Estimated by a model fitted to DFT

Ir(100) on LuMg(100) by ML-estimated r2SCAN+rVV10 => work of separation (WoS) 5.4 J m⁻²
P63/mmc Hf(10-10) on Pm-3m Pd3Sn(100) by ML-estimated r2SCAN+rVV10 => work of separation (WoS) 4.6 J m⁻²
hexagonal Co(101̄1) on AgGaTe₂(110) by ML-estimated r2SCAN+rVV10 (remark: this method failed a lab check: work of separation) => work of separation (WoS) 1.8 J m⁻²
ScN(100) on BaAu₂P₄(001) by ML-estimated r2SCAN+rVV10 => work of separation (WoS) 1 J m⁻²
CuAu(110) on SrS₂(112) by ML-estimated r2SCAN+rVV10 (remark: this method failed a lab check: work of separation) => work of separation (WoS) 1.2 J m⁻²
Cmcm NbB(001) on Fmmm Rb2P3(001) by ML-estimated r2SCAN+rVV10 (remark: this method failed a lab check: work of separation) => work of separation (WoS) 1.2 J m⁻²
KO(111) on SrCaGe(001) by ML-estimated r2SCAN+rVV10 => work of separation (WoS) 0.9 J m⁻²
RbTbSe₂(0001) on Ge₄As₂Te₇(0001) by ML-estimated r2SCAN+rVV10 => work of separation (WoS) 0.3 J m⁻²
HfH₂(101) on Na₂Te(111) by ML-estimated r2SCAN+rVV10 (remark: this method failed a lab check: work of separation) => work of separation (WoS) 0.4 J m⁻²
LaPb₃(100) on YZn(110) by ML-estimated r2SCAN+rVV10 => work of separation (WoS) 1.9 J m⁻²
Pb(001)/O-ended delafossite-structured PtCoO₂(0001) interface by ML-estimated r2SCAN+rVV10 (remark: this method has passed no lab check, and failed one on pairs that react) => interfacial cleavage energy 2.3 J m⁻²
Au(111) on BaO(110) (rock salt structure) by ML-estimated r2SCAN+rVV10 (remark: this method failed a lab check: a work of adhesion's change between two substrates) => interfacial cleavage energy 0.9 J m⁻²